Every entry in this file is a machine-learned estimate of what the listed functional would return, not a calculated or measured result. Some random noise has been added.

Within the estimated HSE06 approximation, the interstitial trapping energy (energy before capture minus energy after, neutral charge states throughout) for the complex formed when one W atom in an interstitial position joins a dopant-vacancy complex of composition Sb3V in Si takes the value 2.0 eV.
The estimated HSE06 number for the sequential binding energy (energy with which the preformed neutral cluster holds one further neutral interstitial) of the MgV complex in silicon after capturing one W atom in an interstitial position is 2.84 eV.
Our estimated HSE06 estimate of the pair dissociation energy (energy needed to split the neutral pair into isolated neutral defects) for Fe at an interstitial site as a nearest neighbour of an interstitial Fe atom in germanium is 1.5 eV.
When Zr on the Ge sublattice paired with the Ga-on-Ge substitution at nearest-neighbour distance in Ge (Fd-3m) is treated with estimated HSE06, the complex binding energy (sum of the two neutral formation energies minus that of the neutral pair) is 0.3 eV.
Result for the nearest-neighbour pair of an extra vanadium atom between lattice sites and the S_Si substitutional defect in SiGe (F-43m), estimated HSE06 level, pair stabilization energy (energy saved by combining two neutral defects into a neutral complex): about 1.4 eV.
System: a single S interstitial bound to the Se4V complex in germanium; functional: estimated HSE06; interstitial binding energy (relative to the existing neutral cluster and a distant neutral interstitial, positive if bound): 1.4 eV.
As for Si containing Zr occupying one Si site and Bi occupying one Si site as nearest neighbours (remark: all defects neutral), the pairwise binding energy with estimated HSE06 comes out at about 1.5 eV.
Our estimated HSE06 estimate of the complex binding energy (sum of the two neutral formation energies minus that of the neutral pair) for the H_Si substitutional defect with Zn on the Si sublattice as its nearest neighbour in SiGe (F-43m) is 0.9 eV.
As for the nearest-neighbour pair of Na at a site normally held by Ge and Zn substituting for Ge in SiGe (F-43m), the pair binding strength (energy by which the neutral pair lies below its separate neutral constituents) with estimated HSE06 comes out at 1.10 eV.
[estimated HSE06] The pair binding strength (energy by which the neutral pair lies below its separate neutral constituents) for the Ge monovacancy as a nearest neighbour of a single Fe atom replacing Ge in SiGe is about 0.61 eV.
Here the vacancy-dopant cluster binding energy (amount by which the neutral cluster lies below all its isolated neutral parts) for a cluster of two Be and one Si substituted next to a vacancy in Ge is given by estimated HSE06 as 1.0 eV.
The total binding energy (energy released on assembling the neutral cluster from isolated neutral defects) that estimated HSE06 assigns to a complex of one vacancy and one In and two B on adjoining lattice sites in silicon is about 3.2 eV.
What does estimated HSE06 give for the pair dissociation energy (energy needed to split the neutral pair into isolated neutral defects) of F at an interstitial site adjacent to one Nb atom in place of a host Ge atom in SiGe (F-43m)? about 1.9 eV.
In this work, the incremental binding energy (separate cluster and interstitial minus the combined complex, all neutral) for one Mn atom in an interstitial position added to a vacancy whose nearest neighbours include one S in Ge at the estimated HSE06 level is 3.8 eV.
